Machine-learning estimates, not calculations

| formula | functional | remark | work of separation [J m⁻²] |
|---|---|---|---|
| P63/mmc V2GaC(0001) on Fm-3m MgO(100) | surrogate r2SCAN+rVV10 | this method failed a lab check: work of separation | 0.91 |
| bcc W (110) deposited on B₆O (0001) | surrogate r2SCAN+rVV10 | this method failed a lab check: work of separation | 4.13 |
| TiSi₂ (111) [Fddd] deposited on Sc₅Si₃ (101̄0) | surrogate r2SCAN+rVV10 | - | 3.08 |
| CoB (210) deposited on NbPd₃ (001) | surrogate r2SCAN+rVV10 | - | 4.79 |